Rough figures, taken from calculations and perturbed at random

Q: What does approximate HSE06 give for C on O's site next to interstitial Li in β-Ga2O3 (remark: C_O–Li_i(+5) may not be converged; the host may rearrange around C_O–Li_i(+5); C_O(+5) may not be converged)?
A: The Fermi-level-dependent binding energy at the host's own trapped hole's level is -1.64 eV.

Task: estimate the approximate HSE06 result for Ca on Al's site next to Hf on Al's site in alpha-Al2O3 in R-3c.
Answer: pair binding energy (Ca_Al(-1) + Hf_Al(0) → Ca_Al–Hf_Al(-1)) 0.11 eV

Q: What does approximate HSE06 give for fluorine in place of one oxygen atom paired with a fluorine atom occupying an oxygen site in anatase TiO2?
A: The pair binding energy for a Fermi level at the host's own trapped hole's level is -0.11 eV.

Q: What does approximate HSE06 give for P on Si's site next to a vacancy of O in quartz (SiO2) in P3221?
A: The position of the +1/0 level above the VBM is 5.92 eV.

Task: estimate the approximate HSE06 result for a V_O vacancy next to a H_i interstitial in bixbyite Y2O3 (remark: the atom fills the vacancy).
Answer: complex binding energy for total charge +1 2.86 eV

Q: What does approximate HSE06 give for B on Al's site next to Mg on Al's site in wurtzite AlN?
A: The thermodynamic charge transition level (0/-1) from the valence band is 1.03 eV.

Q: What does approximate HSE06 give for substitutional gallium on the hafnium sublattice in Hf0.5Zr0.5O2 in hafnia's polar orthorhombic form, with Hf and Zr in alternate (001) planes (remark: the host may rearrange around Ga_Hf(+1))?
A: The location of ε(+1/0) above the valence band edge is 0.35 eV.

Task: estimate the approximate HSE06 result for a nearest-neighbor pair of an Al_Si substitution and substitutional aluminum on the silicon sublattice in β-Si3N4.
Answer: binding energy of the complex formed via Al_Si(-1) + Al_Si(-1) → Al_Si–Al_Si(-2) -0.73 eV

Q: What does approximate r2SCAN give for interstitial Ti in the +1 charge state in WSe2 in P63/mmc (bulk 2H, unpaired electrons: 3)?
A: The energy barrier for diffusion (excluding formation) (within the (0 0 1) plane) is 1.31 eV.

Task: estimate the approximate HSE06 result for an Al atom occupying a Hf site paired with a Si_Hf substitution in monoclinic HfO2 in P21/c (remark: the host may rearrange around Al_Hf–Si_Hf(+1); the host may rearrange around Al_Hf–Si_Hf(+2)).
Answer: CBM-referenced depth of ε(+2/+1) 5.17 eV

Task: estimate the approximate r2SCAN result for interstitial O [0] in zinc-blende GaP.
Answer: long-range migration barrier (in all three dimensions) 2.38 eV

Q: What does approximate HSE06 give for Ni_int in the +2 charge state in SnO2 (rutile, unpaired electrons: 2) (remark: By the program's test, r2SCAN's top is a crossing of two electronic states, and not a smooth saddle)?
A: The activation energy for migration (along [0 0 1]) is 1.18 eV.

Q: What does approximate HSE06 give for one K atom in place of a host Sn atom and one N atom in place of a host O atom side by side in alpha-SnO in P4/nmm?
A: The binding energy (positive if they attract) (between neutral defects) is -0.57 eV.

Task: estimate the approximate HSE06 result for Cl on O's site next to In on Zn's site in wurtzite ZnO.
Answer: fixed-charge binding energy for Cl_O(+1) + In_Zn(+1) → Cl_O–In_Zn(+2) -0.66 eV

Q: What does approximate HSE06 give for one O atom in place of a host S atom immediately neighbouring a vacancy on the S sublattice in bulk 2H-MoS2?
A: The 0/-1 ionization level above the VBM is 1.11 eV.

Q: What does approximate HSE06 give for a nearest-neighbor pair of Sc substituting for Zr and Nb in place of one Zr atom in monoclinic ZrO2?
A: The +1/0 level, VBM-referenced is 0.1 eV.

Task: estimate the approximate HSE06 result for F occupying one C site with C on the Si sublattice as its nearest neighbour in 4H-SiC.
Answer: +2/+1 ionization level above the VBM 1.98 eV

Q: What does approximate HSE06 give for a Ga atom occupying an As site next to a Ga_As substitution in zinc-blende GaAs?
A: The defect-pair binding energy for Ga_As(0) + Ga_As(0) → Ga_As–Ga_As(0) is 1.05 eV.

Q: What does approximate HSE06 give for a vacant In site next to substitutional Si on the In site in bixbyite In2O3?
A: The complex binding energy, Si_In(+1) + v_In(-3) → Si_In–v_In(-2) is 1.96 eV.

Q: What does approximate r2SCAN give for Cu_Nb–V_Nb pair in bcc Nb?
A: The migration barrier (in all three dimensions) is 1.97 eV.

Q: What does approximate r2SCAN give for the Ru_Ir-V_Ir pair in fcc Ir?
A: The diffusion barrier (in all three dimensions) is 2.47 eV.

Task: estimate the approximate HSE06 result for the B_Ge-B_Si complex in zinc-blende SiGe in F-43m (an ordered alloy) (remark: B_Si(-1) can rearrange into a lower defect).
Answer: energy gain upon B_Ge(-1) + B_Si(-1) → B_Ge–B_Si(-2) -0.89 eV

Task: estimate the approximate HSE06 result for a nearest-neighbor pair of a W_In substitution and Sn substituting for Ga in InGaZnO4 in P2/m (an ordered alloy) (remark: Sn_Ga–W_In(+2) can rearrange into a lower defect).
Answer: binding energy with pair and constituents neutral -0.53 eV

Q: What does approximate HSE06 give for substitutional S on the N site in the first coordination shell of the Si-on-B substitution in cubic BN?
A: The ε(+1/0) − E_V is 4.85 eV.